Estimated by a model fitted to DFT

## fcc Cu(111) grown on hexagonal perovskite Ba5Ta4O15(0001)
ML-r²SCAN+rVV10 results
remark: this method failed a lab check: work of separation
W_sep: 0.47 J/m2

## fcc Cu(111) grown on trigonal SrMg2Sb2(10-11)
ML-r²SCAN+rVV10 results
remark: this method failed a lab check: work of separation
W_sep: 1.36 J/m2

## Sc(0001) on NiSi2(110) (fluorite structure)
ML-r²SCAN+rVV10 results
remark: this method has passed no lab check, and failed one on pairs that react
W_sep: 3.78 J/m2

## B2 TbMg(100) grown on hcp Er(10-10)
ML-r²SCAN+rVV10 results
W_sep: 2.26 J/m2

## rhombohedral ZnTiO3(10-14) grown on orthorhombic Sr3GeO(100)
ML-r²SCAN+rVV10 results
W_sep: 1.39 J/m2

## Pnma IrGe(001) on R-3m Y2C(10-14)
ML-r²SCAN+rVV10 results
W_sep: 2.88 J/m2

## P63/mmc Er(0001) on Cmce CoGe2(110)
ML-r²SCAN+rVV10 results
W_sep: 3.61 J/m2

## P63/mmc V2GaC(0001) on Pm-3m NbO(100)
ML-r²SCAN+rVV10 results
W_sep: 4.33 J/m2

## hexagonal TaB2(10-11) grown on hexagonal YCu5(11-21)
ML-r²SCAN+rVV10 results
W_sep: 3.22 J/m2

## Cmcm Y3Ge4(001) on Fm-3m Ir(111)
ML-r²SCAN+rVV10 results
W_sep: 3.72 J/m2

## bcc Nb(100) grown on cubic Cu3VS4(100)
ML-r²SCAN+rVV10 results
remark: this method failed a lab check: work of separation
W_sep: 2.71 J/m2

## hexagonal MoC(10-10) grown on orthorhombic As2O5(100)
ML-r²SCAN+rVV10 results
remark: this method failed a lab check: work of separation
W_sep: 1.92 J/m2

## trigonal SrZn2P2(0001) grown on cubic LiCl(100)
ML-r²SCAN+rVV10 results
W_sep: 0.45 J/m2

## C2/m Ni3Sn4(100) on R-3m NaInS2(10-14)
ML-r²SCAN+rVV10 results
remark: this method failed a lab check: work of separation
W_sep: 1.36 J/m2

## C15 HfMo2(100) grown on tetragonal TiAl(001)
ML-r²SCAN+rVV10 results
W_sep: 4.7 J/m2

## tetragonal TiH2(112) grown on fcc Ag(100)
ML-r²SCAN+rVV10 results
W_sep: 1.69 J/m2

## cubic Nb3Sn(100) grown on tetragonal SnO2(110)
ML-r²SCAN+rVV10 results
remark: this method failed a lab check: work of separation
W_sep: 2.55 J/m2

## TiSi2(010) [Cmcm] grown on orthorhombic Y3Ge5(011)
ML-r²SCAN+rVV10 results
W_sep: 2.34 J/m2

## Sn(100)–W2C(101) interface
ML-r²SCAN+rVV10 results
remark: this method has passed no lab check, and failed one on pairs that react
W_sep: 2.47 J/m2

## Pm-3m PrB6(111) on Pnma Ru2Si(010)
ML-r²SCAN+rVV10 results
W_sep: 2.84 J/m2

## cubic ZrRu(111) grown on fcc Pd(100)
ML-r²SCAN+rVV10 results
W_sep: 4.3 J/m2

## Fm-3m DyH2(110) on P21/m PbTi3O7(100)
ML-r²SCAN+rVV10 results
remark: this method failed a lab check: work of separation
W_sep: 1.63 J/m2

## cubic LaCd(100) grown on cubic CaS(100)
ML-r²SCAN+rVV10 results
remark: this method failed a lab check: work of separation
W_sep: 1.23 J/m2

## hexagonal Mn5Ge3(10-10) grown on orthorhombic Mo2C(010)
ML-r²SCAN+rVV10 results
W_sep: 3.45 J/m2